Estimated by a model fitted to DFT

Formula	Space group	System	Functional	Migration barrier [eV]
ordered zinc-blende Si0.5Ge0.5	#216	interstitial B diffusion, charge state +3	ML-predicted r2SCAN	0.57
rock-salt CTi	#225	vacancy-mediated Mg diffusion on the C sublattice	ML-estimated r2SCAN	4.95
Y2O3	Ia-3	P migration by the vacancy mechanism, bixbyite, on O's site, paired with a vacancy of O, charge -1	ML-r2SCAN	2.81
α-quartz GeO2	#152	interstitial Co diffusion, charge state +1	ML-predicted HSE06	0.23
tetragonal O2Zr	#137	vacancy-mediated Te diffusion on the O sublattice, charge state +2	estimated r2SCAN	2.46
YF3	Pnma	N migration by the interstitial mechanism, orthorhombic, charge -1	surrogate HSE06	0.83
monoclinic HfO2	#14	interstitial N diffusion, charge state -3	estimated r2SCAN	2.33
zinc-blende TeZn	#216	interstitial Mn diffusion, charge state +3	estimated HSE06	0.77
4H-CSi	#186	vacancy-mediated I diffusion on the C sublattice, charge state +1	ML-estimated HSE06	5.14
rhombohedral AlLaO3	#167	interstitial Lu diffusion, charge state +3	ML-estimated r2SCAN	1.99
rhombohedral FOY	#166	interstitial N diffusion, charge state +3	surrogate HSE06	1.3
zinc-blende CdTe	#216	vacancy-mediated Si diffusion on the Cd sublattice, charge state 0	estimated HSE06	2.08
zinc-blende SeZn	#216	vacancy-mediated W diffusion on the Zn sublattice, charge state 0	ML-predicted r2SCAN	1.88
diamond-cubic Si	#227	interstitial Cr diffusion, charge state +2	estimated HSE06	0.79
rock-salt MgO	#225	vacancy-mediated Sn diffusion on the Mg sublattice, charge state -2	ML-estimated HSE06	2.41
zinc-blende GaP	#216	interstitial N diffusion, charge state -2	estimated r2SCAN	1.29